Estimated by a model fitted to DFT

Compound  Functional  Remark  Work of separation W_sep [J m⁻²]
Si (111) [Fd-3m] with a TiSb2 (101) [I4/mcm] overlayer  ML-predicted r2SCAN+rVV10  this method failed a lab check: work of separation  2
Pt (111) [Fm-3m] with a Ba3SnO (110) [Pm-3m] overlayer  ML-predicted r2SCAN+rVV10  -  2.3
CoGa (111) [Pm-3m] with a Mo2GaC (0001) [P63/mmc] overlayer  ML-predicted r2SCAN+rVV10  -  4.9
NbPd3 (001) [I4/mmm] with a TiIr3 (110) [Pm-3m] overlayer  ML-predicted r2SCAN+rVV10  -  5.9
Y3Ge4 (001) [Cmcm] with a MnAs (10-10) [P63/mmc] overlayer  ML-predicted r2SCAN+rVV10  -  1.6
Dy2O2Te (103) [I4/mmm] with a ScNiSb (110) [F-43m] overlayer  ML-predicted r2SCAN+rVV10  -  1.1
V2C (111) [Pbcn] with a W (110) [Im-3m] overlayer  ML-predicted r2SCAN+rVV10  -  4.9
Pm-3n Cr3Si(100) on Im-3m V(100)  ML-predicted r2SCAN+rVV10  -  4.8
Mg2Ge (110) [Fm-3m] with a ScSi (010) [Cmcm] overlayer  ML-predicted r2SCAN+rVV10  this method failed a lab check: work of separation  1.4
Ga (010)/V-terminated V2AlC (0001) (211 MAX type) interface  ML-predicted r2SCAN+rVV10  this method has passed no lab check, and failed one on pairs that react  3.6
F-43m ZnTe(110) on I-42d CuAlTe2(110)  ML-predicted r2SCAN+rVV10  -  0.9
KMgF3 (100) [Pm-3m] with a V (110) [Im-3m] overlayer  ML-predicted r2SCAN+rVV10  this method failed a lab check: work of separation  0.6
Ta (110)/CaSnO3 (001) (orthorhombic perovskite type) interface  ML-predicted r2SCAN+rVV10  this method failed a lab check: a work of adhesion's change between two substrates  4.2
Ca3SiO (001) [Pnma] with a Si (110) [Fd-3m] overlayer  ML-predicted r2SCAN+rVV10  -  2
CuMnAs (100) [P4/nmm] with a MoO2 (100) [P42/mnm] overlayer  ML-predicted r2SCAN+rVV10  -  1.3
Re (0001)/Ti5Si3 (10−10) (Mn5Si3 type) interface  ML-predicted r2SCAN+rVV10  this method has passed no lab check, and failed one on pairs that react  5
YSi (010) [Cmcm] with a Mo2N (100) [I41/amd] overlayer  ML-predicted r2SCAN+rVV10  -  2.3
RbF (100) [Fm-3m] with a Mo2N (001) [I41/amd] overlayer  ML-predicted r2SCAN+rVV10  this method failed a lab check: work of separation  0.6
YZn (100) [Pm-3m] with a RhSi (100) [P213] overlayer  ML-predicted r2SCAN+rVV10  -  3.2
Nb(110) on MgB2(10−11) (aluminium diboride structure)  ML-predicted r2SCAN+rVV10  this method has passed no lab check, and failed one on pairs that react  3.7
RuAl(110) on TiSi(210) (FeB structure)  ML-predicted r2SCAN+rVV10  this method has passed no lab check, and failed one on pairs that react  4
CuSe2 (010) [Pnnm] with a W2C (010) [Pbcn] overlayer  ML-predicted r2SCAN+rVV10  -  2.7
Pm-3n Nb3Ge(110) on P63/mmc Re(0001)  ML-predicted r2SCAN+rVV10  -  4.8
LaH2 (111) [Fm-3m] with an IrO2 (101) [P42/mnm] overlayer  ML-predicted r2SCAN+rVV10  -  4.2